Within ML-r²SCAN, TaMgRu2 (Fm-3m) is found to have an imaginary dielectric function ε_2 (interband only) at 1 eV of 13.2.
orthorhombic Pd₁₀Ga₃Al₂Sc₅Ca₅ (Pmm2, No. 25) was studied in ML-r²SCAN, where its imaginary dielectric function ε_2 (interband only) at 1 eV equals 32.9.
Within ML-r²SCAN, tetragonal In₂Ni₅Au (I4/mmm, No. 139) is found to have an imaginary dielectric function ε_2 (interband only) at 1 eV of 54.2.
cubic Nb₃InSr₄O₁₂ (Im3̄m, No. 229) was studied in ML-r²SCAN, where its imaginary dielectric function ε_2 (interband only) at 1 eV equals 2.17.
orthorhombic Bi₂Pd₅Ca (Immm, No. 71) was studied in ML-r²SCAN, where its imaginary dielectric function ε_2 (interband only) at 1 eV equals 33.5.
tetragonal YCo₂GeGa (I4mm, No. 107) was studied in ML-r²SCAN, where its imaginary dielectric function ε_2 (interband only) at 1 eV equals 28.7.
Within ML-r2SCAN+rVV10, Y2PtBi4 (I4/mmm) is found to have an imaginary dielectric function ε_2 (interband only) at 1 eV of 32.8.
Within ML-r²SCAN, orthorhombic AlY₂Si₂ (Immm, No. 71) is found to have an imaginary dielectric function ε_2 (interband only) at 1 eV of 18.4.
Within ML-r²SCAN, trigonal PbHfScC (P3̄m1, No. 164) is found to have an imaginary dielectric function ε_2 (interband only) at 1 eV of 27.3.
Within ML-r²SCAN, cubic Au₄Li₁₅ (I4̄3d, No. 220) is found to have an imaginary dielectric function ε_2 (interband only) at 1 eV of 39.0.
hexagonal SnAuCe (P6₃/mmc, No. 194) was studied in ML-r²SCAN, where its imaginary dielectric function ε_2 (interband only) at 1 eV equals 32.3.
Within ML-r²SCAN, Y6Ir5Ag7 (P63/mcm) is found to have an imaginary dielectric function ε_2 (interband only) at 1 eV of 41.1.
orthorhombic Nb₂GaSe₄ (Imm2, No. 44) was studied in ML-r2SCAN+rVV10, where its imaginary dielectric function ε_2 (interband only) at 1 eV equals 3.31.
monoclinic PdGeAs₂ (P2₁/c, No. 14) was studied in ML-r2SCAN+rVV10, where its imaginary dielectric function ε_2 (interband only) at 1 eV equals 25.1.
Within ML-r²SCAN, Ta4Co3 (P6/mmm) is found to have an imaginary dielectric function ε_2 (interband only) at 1 eV of 53.6.
Within ML-r²SCAN, Ti9AlVPt2C6 (P4/nmm) is found to have an imaginary dielectric function ε_2 (interband only) at 1 eV of 37.2.
Within ML-r²SCAN, tetragonal LaYPo₂Pd₈Se₂ (I4/mmm, No. 139) is found to have an imaginary dielectric function ε_2 (interband only) at 1 eV of 22.6.
tetragonal RhSnMn₄S₂ (I4/m, No. 87) was studied in ML-r²SCAN, where its imaginary dielectric function ε_2 (interband only) at 1 eV equals 23.6.
Within ML-r²SCAN, La2AgPdGe4 (Amm2) is found to have an imaginary dielectric function ε_2 (interband only) at 1 eV of 33.4.
Within ML-r²SCAN, orthorhombic CdAgZr (Pnma, No. 62) is found to have an imaginary dielectric function ε_2 (interband only) at 1 eV of 37.9.
Within ML-r²SCAN, cubic ZnIrHfMg (F4̄3m, No. 216) is found to have an imaginary dielectric function ε_2 (interband only) at 1 eV of 28.9.
BaPdYTe3 (P21/m) was studied in ML-r2SCAN+rVV10, where its imaginary dielectric function ε_2 (interband only) at 1 eV equals 3.00.
monoclinic IrIn₃Zn₂Ti₁₃ (C2/m, No. 12) was studied in ML-r²SCAN, where its imaginary dielectric function ε_2 (interband only) at 1 eV equals 38.8.
Within ML-r²SCAN, cubic InAuNiPd (F4̄3m, No. 216) is found to have an imaginary dielectric function ε_2 (interband only) at 1 eV of 12.2.